{"compound": "LaMn4O10B3", "space_group": "No. 8", "method": "ML-r²SCAN+U", "remark": "without LO-TO splitting", "top zone-centre optical mode [1/cm]": 1298}
{"compound": "InLaS3", "space_group": "P61", "method": "ML-r²SCANh", "remark": "without LO-TO splitting", "top zone-centre optical mode [1/cm]": 351}
{"compound": "CoGd2", "space_group": "No. 62", "method": "ML-r²SCAN+rVV10", "remark": "without LO-TO splitting", "top zone-centre optical mode [1/cm]": 179}
{"compound": "BaCd2O3", "space_group": "C2/m", "method": "ML-PBE0", "remark": "without LO-TO splitting", "top zone-centre optical mode [1/cm]": 469}
{"compound": "Cu4GeO4", "space_group": "No. 88", "method": "ML-r²SCANh", "remark": "without LO-TO splitting", "top zone-centre optical mode [1/cm]": 804}
{"compound": "Ba3Pt2S9", "space_group": "R-3c", "method": "ML-r2SCAN", "remark": "without LO-TO splitting", "top zone-centre optical mode [1/cm]": 431}
{"compound": "SrEu2I12F25", "space_group": "Pm-3m", "method": "ML-r2SCAN", "remark": "without LO-TO splitting", "top zone-centre optical mode [1/cm]": 474}
{"compound": "ScSbO4", "space_group": "No. 162", "method": "ML-r2SCAN", "remark": "without LO-TO splitting", "top zone-centre optical mode [1/cm]": 732}
{"compound": "BaSc6O20P4", "space_group": "No. 2", "method": "ML-HSE06", "remark": "without LO-TO splitting", "top zone-centre optical mode [1/cm]": 1148}
{"compound": "Rh2Cr3O12", "space_group": "No. 14", "method": "ML-r2SCAN", "remark": "without LO-TO splitting", "top zone-centre optical mode [1/cm]": 977}
{"compound": "Na6Ni3(PO4)4", "space_group": "I-43d", "method": "ML-r²SCAN+U", "remark": "without LO-TO splitting", "top zone-centre optical mode [1/cm]": 1142}
{"compound": "GaCuGeTe4", "space_group": "No. 82", "method": "ML-r²SCAN+rVV10", "remark": "without LO-TO splitting", "top zone-centre optical mode [1/cm]": 231}
{"compound": "AuPO4", "space_group": "No. 82", "method": "ML-PBEsol", "remark": "without LO-TO splitting", "top zone-centre optical mode [1/cm]": 1036}
{"compound": "CuGd2CsS4", "space_group": "No. 63", "method": "ML-r²SCAN+rVV10", "remark": "without LO-TO splitting", "top zone-centre optical mode [1/cm]": 328}
{"compound": "ScRhSbO6", "space_group": "P312", "method": "ML-r2SCAN", "remark": "without LO-TO splitting", "top zone-centre optical mode [1/cm]": 703}
{"compound": "NbTaLi2O6", "space_group": "No. 146", "method": "ML-r2SCAN", "remark": "without LO-TO splitting", "top zone-centre optical mode [1/cm]": 898}
{"compound": "RhTaGd2O7", "space_group": "No. 2", "method": "ML-r2SCAN", "remark": "without LO-TO splitting", "top zone-centre optical mode [1/cm]": 792}
{"compound": "KBrO3", "space_group": "No. 160", "method": "ML-r2SCAN", "remark": "without LO-TO splitting", "top zone-centre optical mode [1/cm]": 810}
{"compound": "GaLaLi2O4", "space_group": "No. 121", "method": "ML-r2SCAN", "remark": "without LO-TO splitting", "top zone-centre optical mode [1/cm]": 645}
{"compound": "IrNiSr", "space_group": "No. 62", "method": "ML-r2SCAN", "remark": "without LO-TO splitting", "top zone-centre optical mode [1/cm]": 245}
{"compound": "CoBr2W4O16", "space_group": "P-1", "method": "ML-r²SCAN+rVV10", "remark": "without LO-TO splitting", "top zone-centre optical mode [1/cm]": 1009}
{"compound": "Rh2Sc4MgSrBa", "space_group": "No. 139", "method": "ML-r2SCAN", "remark": "without LO-TO splitting", "top zone-centre optical mode [1/cm]": 271}
{"compound": "K3GaTe3", "space_group": "P21/c", "method": "ML-r2SCAN", "remark": "without LO-TO splitting", "top zone-centre optical mode [1/cm]": 223}
{"compound": "MgH2", "space_group": "No. 62", "method": "ML-r2SCAN", "remark": "without LO-TO splitting", "top zone-centre optical mode [1/cm]": 1486}